Surrogate-model predictions

At the ML-predicted HSE06 level, a defect pair of an O interstitial and vanadium at an interstitial site in monoclinic HfO$_{2}$ shows a binding energy E$_{b}$ (positive if bound) for (O$_{\mathrm{i}}$-vanadium$_{\mathrm{i}}$) (q = +1) formed from O$_{\mathrm{i}}$ (q = -2) + vanadium$_{\mathrm{i}}$ (q = +3) of 2.26 eV.

At the ML-estimated HSE06 level, the nearest-neighbour configuration of Cd at a site normally held by Ga and As at a site normally held by Ga in wurtzite GaN shows a binding energy (positive if they attract) (As_Ga(0) + Cd_Ga(-1) → As_Ga–Cd_Ga(-1)) of 0.25 eV.